Estimates, from a fitted model

compound | ML-estimated fundamental band gap [electronvolts]
Sr2.6Zn0.4AlS4Cl: 3.99
La3AsSe5Br2: 2.04
K2Sn1.6Hg3Ge0.4S8: 2.48
Sb8Br2O11: 2.86
Na3.2Ga1.8TeO6: 3.86
Bi2Se2O (P4/nmm): 0.64
H12As1.8C4.2SO4: 4.07
ZnAl2Se0.8Te3.2: 2.51
dysprosium sesquiselenide (Dy2Se3): 1.82
ErMg3P3: 1.43
BaTa2TeO8: 3.86
Tl2Ge0.5Sn0.5As2Se6 (P-3): 1.20
LuNb6TlBr18: 0.82
CsPbBr2.63Cl0.37 (Pnma): 2.43
Zn0.8S0.55Ga0.45P0.2: 2.06
PbTe0.43Se0.57: 0.25
CaO2Zn (Pnma): 4.30
Hg0.41Zn0.59S (P63mc): 1.89
BSn2AgS6: 2.10
K2SiHgTe4: 1.40
SiAg2S3: 2.77
PrFe3.4Ru0.6P12: 0.20
Zn3InAsP2: 1.03
As2BaF2O8Sc2: 5.17